# Approximate values from a learned model for real and hypothetical materials (not calculations)

According to ML-r2SCAN meta-GGA, rhombohedral Sc₁₂CoPd₂Rh₆ (#166) has an incompressibility of 112 GPa.
At the ML-r2SCAN with HSE06 band edges level, Ho(Ca) in orthorhombic ordered Sr₀.₅Ca₁.₅Ge (#26) (remark: further charges may be stable; 4f levels left out) shows a trap level E_t − E_v (+/0) of 0.81 eV.
According to ML-r2SCAN+rVV10, the hexagonal copper(101̄0) surface (#194) has a workfunction of 4.72 eV.
At the ML-r2SCAN+rVV10 with HSE06 band edges level, the Ir (110)/ML BiOCl contact (remark: this method failed a lab check) shows a Schottky barrier Φ_n of -0.23 eV.